Estimated by a model fitted to DFT

When the Hf_Ga substitutional defect as a nearest neighbour of a single Mn atom replacing Ga in α-GaN is calculated with estimated HSE06, the binding energy (positive if they attract) (Fermi level at mid-gap) is 0.62 eV.

We ran ML-estimated r2SCAN on S_int [-2] in SiC (4H) and found that its long-range migration barrier is 1.49 eV.

We ran surrogate HSE06 on Li in place of one Si atom paired with a F_i interstitial in α-quartz SiO2 (remark: shallow levels aren't counted) and found that its ε(0/-1) − E_V is 2.59 eV.

When Lu at a site normally held by Hf next to one Be atom in place of a host Hf atom in monoclinic HfO2 is calculated with estimated HSE06 (remark: shallow levels aren't counted), the thermodynamic 0/-1 level above the valence band is 1.02 eV.

When Nb on C's site next to Sr on C's site in diamond is calculated with ML-HSE06, the binding energy (attraction positive) for Nb_C(0) + Sr_C(-2) → Nb_C–Sr_C(-2) is 2.7 eV.

We ran ML-HSE06 hybrid DFT on a vanadium interstitial defect complexed with a S-on-O substitution in c-indium sesquioxide and found that its binding energy Eb for (S_O-vanadium_i)[+] formed from S_O[0] + vanadium_i[+] (energy cost of separating the pair) is 0.22 eV.

We ran estimated r2SCAN on Br_O bound to a nearest-neighbour O vacancy, q = -1 in θ-Al2O3 and found that its migration energy is 4.52 eV.

We ran ML-HSE06 on the As_Ga substitutional defect with F occupying one As site as its nearest neighbour in zinc-blende GaAs and found that its neutral-state association energy is 2.06 eV.

When Ag substituting for Ge next to a Cu interstitial in tetragonal GeO2 is calculated with ML-predicted HSE06, the binding energy (positive if they attract) (Ag_Ge(0) + Cu_i(+2) → Ag_Ge–Cu_i(+2)) is 1.1 eV.

When the 1NN complex of the S monovacancy with Si on the W sublattice in 2H-WS2 (P63/mmc) is calculated with ML-HSE06, the binding energy (positive if they attract) (Fermi level at the conduction band's bottom) is -0.02 eV.

When a complex of a Hf_Cd substitution and Hf on the Cd site in zinc-blende CdTe is calculated with surrogate HSE06 (remark: shallow levels aren't counted), the thermodynamic +4/+2 level above the valence band is 0.83 eV.

When an interstitial H atom paired with P occupying one Al site at nearest-neighbour distance in wurtzite AlN is calculated with ML-estimated HSE06, the binding energy (positive if they attract) (P_Al(0) + H_i(-1) → P_Al–H_i(-1)) is 0.98 eV.

We ran ML-predicted HSE06 on a Cu_i interstitial beside a Zn atom occupying a Si site in hafnon, HfSiO4 and found that its binding energy (positive if they attract) (Zn_Si(-1) + Cu_i(+2) → Zn_Si–Cu_i(+1)) is 2.13 eV.

When N on the O sublattice immediately neighbouring Ti occupying one Cu site in Cu2O (Pn-3m) is calculated with ML-HSE06, the binding energy (positive if they attract) (between neutral defects) is 2.2 eV.

We ran surrogate HSE06 on Ti occupying one Mo site and a single As atom replacing S side by side in bulk 2H-MoS2 (remark: shallow levels aren't counted) and found that its ε(0/-1) − E_V is 0.25 eV.

We ran surrogate r2SCAN on migration of interstitial Au in BN (F-43m) (zinc-blende, charge +1) and found that its hopping barrier for long-range diffusion is 1.68 eV.

We ran surrogate HSE06 on In on Hf's site next to Mg on Hf's site in HfZrO4 (Pc) (an ordered alloy) and found that its binding energy when E_F lies at the conduction band's bottom is -0.22 eV.

When the Re_Mg-Cr_i pair in rock-salt MgO is calculated with ML-estimated HSE06 (remark: shallow levels aren't counted), the transition level above valence band (+1/0) is 4.87 eV.

We ran surrogate HSE06 on the Ga_O-Hf_In complex in InGaZnO4 (P2/m) (an ordered alloy) (remark: shallow levels aren't counted) and found that its ε(+4/+2) − E_V is 1.48 eV.

We ran surrogate HSE06 on Y on Ga's site next to interstitial O in beta-Ga2O3 (C2/m) (remark: shallow levels aren't counted) and found that its thermodynamic charge transition level (+2/+1) from the valence band is 0.6 eV.

When the As_O-Ta_Sn pair in cassiterite (SnO2) is calculated with surrogate HSE06 (remark: shallow levels aren't counted), the position of the +1/0 level above the VBM is 1.72 eV.

When As migration by the vacancy mechanism in TiO2 (P42/mnm) (rutile, on Ti's site, paired with a vacancy of Ti, charge -3) is calculated with ML-r2SCAN, the migration energy is 2.14 eV.

When In_Zr bound to a nearest-neighbour Zr vacancy carrying total charge -5 in tetragonal ZrO2 is calculated with ML-r2SCAN, the migration barrier is 2.75 eV.

We ran ML-HSE06 on a complex of substitutional B on the Ga sublattice and substitutional N on the P sublattice in zinc-blende GaP (F-43m) and found that its binding energy of the neutral pair is -0.33 eV.